Estimates for ideal, clean interfaces

| Compound | Method | Remark | Work of separation (WoS) [J m⁻²] |
|---|---|---|---|
| W (100) (Pm-3n) on BiVO4 (010) (Pbcn) | surrogate r²SCAN+rVV10 | this method failed a lab check: work of separation | 2.64 |
| Re (0001) (P63/mmc) on Hf2S (0001) (P63/mmc) | surrogate r²SCAN+rVV10 | - | 4.91 |
| NdZn (111) (Pm-3m) on Ho (0001) (P63/mmc) | surrogate r²SCAN+rVV10 | - | 2.46 |
| Nb5N6 (0001) (P63/mcm) on Sr3P2O8 (0001) (R-3m) | surrogate r²SCAN+rVV10 | this method failed a lab check: work of separation | 2.35 |
| P42/mnm IrO2(100) on P-3m1 Tm2O2S(0001) | surrogate r²SCAN+rVV10 | this method failed a lab check: work of separation | 2.24 |
| MgSe (100) (Fm-3m) on CaZnF4 (001) (I41/a) | surrogate r²SCAN+rVV10 | - | 1.17 |
| SrMg (111) (Pm-3m) on NbSe2 (0001) (P63/mmc) | surrogate r²SCAN+rVV10 | - | 1.97 |
| LaPt2 (100) (Fd-3m) on ScSb (100) (Fm-3m) | surrogate r²SCAN+rVV10 | - | 1.79 |
| Ag (110) (Fm-3m) on Ba2BiSbO6 (0001) (R-3) | surrogate r²SCAN+rVV10 | this method failed a lab check: work of separation | 0.73 |
| Al (111) (Fm-3m) on V3Sb (110) (Pm-3n) | surrogate r²SCAN+rVV10 | - | 4.71 |
| Fm-3m Al(111) on P63mc CuI(0001)B | surrogate r²SCAN+rVV10 | this method failed a lab check: work of separation | 0.25 |
| PtS (100) (P42/mmc) on RbHoSe2 (0001) (R-3m) | surrogate r²SCAN+rVV10 | - | 0.76 |